# Machine-learning estimates (not simulated directly)

Calculations on hexagonal B₂OS₂ (P6₃/mmc) with ML-r²SCAN yield a formation energy per atom of -1.16 eV atom⁻¹.
Calculations on Mg₂La on AlSb(110) with ML-r²SCAN with HSE06 band edges (remark: this method failed a lab check) yield an electron Schottky barrier of 0.74 eV.
Calculations on orthorhombic SrCa₂Te₃ (Immm) with ML-r²SCAN yield an ε_∞ (r2SCAN) of 5.64.
Calculations on tetragonal TaIr₁₂In₃B₂ (P4̄m2) with ML-r²SCAN yield a modulus of rigidity (G) of 132 GPa.
Calculations on triclinic C₉H₇I₂Ru (P1̄) with ML-r²SCAN+rVV10 yield an electron band mass of 4.6 m₀.
Calculations on the (210) face of cubic CaTh₃As₄ (Pm3̄m) with ML-r²SCAN+rVV10 yield a work function of 3.18 eV.
With ML-r²SCAN, we obtain for the (001) surface of Zr3Ga2 (P4/mbm) a γ_surf of 1.98 J/m².
Calculations on HfRh3 on CdS(0001) with ML-r²SCAN yield an interface energy E_int of 0.25 J/m².
Calculations on triclinic Ge₅V₃O₁₂F (P1̄) with ML-HSE06 yield an electronic dielectric constant of 4.41.
Calculations on bilayer Pt2TlS3 with ML-r²SCAN+rVV10 (remark: this method failed a lab check) yield a separation energy per unit area of 0.486 J/m².
With ML-r²SCAN+rVV10, we obtain for tetragonal AgSrF₆ (I4̄m2) a bulk modulus B_0 of 55 GPa.
Calculations on cubic RbNa₂Y₉Br₂₀Cl₁₀ (Fm3̄m) with ML-r²SCAN yield an electronic dielectric constant of 3.04.
With ML-HSE06 on a learned potential's paths, we obtain for vacancy-mediated O self-diffusion in monoclinic C₁₄H₁₆FeN₂O₆ (P2₁/c) (ion charge: -2, path: the easiest) a barrier height for migration of 1.28 eV.
With ML-r²SCAN+rVV10, we obtain for tetragonal ThAsTe (P4/nmm) an estimated energy band gap of 0.00 eV.
Calculations on rhombohedral ZrTi₂C₂ (R3̄m) with ML-LDA yield a formation energy per atom of -0.79 eV atom⁻¹.
Calculations on a film of cubic BaF₂(110) on cubic SrTiO₃(100) with ML-r²SCAN+rVV10 with HSE06 band edges yield a VBO (film − the substrate) of -2.75 eV.